Neural-network predictions for possibly hypothetical materials:

* hexagonal YMg<sub>3</sub>N<sub>3</sub> [No. 194]: ML-DFT-r2SCAN hole mass 1.14 m_e
* Sn11RuO24 [Pmmm]: ML-DFT-r2SCAN hole mass 5.8 m_e
* monoclinic Ag<sub>2</sub>TcF<sub>7</sub> [No. 15]: ML-DFT-r2SCAN hole mass 7.4 m_e
* rhombohedral PbMg(BO<sub>3</sub>)<sub>2</sub> [No. 148]: ML-r2SCAN+rVV10 hole mass 2.78 m_e
* orthorhombic SmGdAg<sub>2</sub>S<sub>2</sub>O<sub>2</sub> [No. 38]: ML-DFT-r2SCAN hole mass 0.89 m_e
* monoclinic Zr<sub>2</sub>V<sub>2</sub>Ag<sub>4</sub>Te<sub>2</sub>O<sub>17</sub> [No. 4]: ML-DFT-r2SCAN hole mass 10.3 m_e
* trigonal Ca<sub>2</sub>Ga<sub>2</sub>Se<sub>2</sub>S<sub>3</sub> [No. 164]: ML-r2SCAN+rVV10 hole mass 1.41 m_e
* monoclinic CsScS<sub>2</sub> [No. 15]: ML-DFT-r2SCAN hole mass 2.19 m_e
* monoclinic Tl<sub>2</sub>TiO<sub>3</sub> [No. 15]: ML-r2SCAN+U hole mass 1.29 m_e
* monoclinic RbSrScTeBr<sub>4</sub> [No. 11]: ML-r2SCAN+rVV10 hole mass 1.10 m_e
* monoclinic Li<sub>4</sub>MgCo<sub>3</sub>O<sub>8</sub> [No. 12]: ML-r2SCAN+U hole mass 4.2 m_e
* trigonal K<sub>3</sub>Pu<sub>4</sub>Mn<sub>4</sub>TlCl<sub>24</sub> [No. 163]: ML-r2SCAN+U+rVV10 hole mass 41 m_e
* BaCu2SnSe2S2 [C2]: ML-r2SCAN+rVV10 hole mass 0.85 m_e
* orthorhombic SrHfN<sub>2</sub> [No. 51]: ML-r2SCAN, averaged at 300 K, over all directions mean hole mass 0.69 mₑ
* Y2O2(SO4) [I-42m]: ML-DFT-r2SCAN hole mass 2.92 m_e
* Ba3La4Cr4Co2MoO19 [Pm]: ML-r2SCAN+U hole mass 4.3 m_e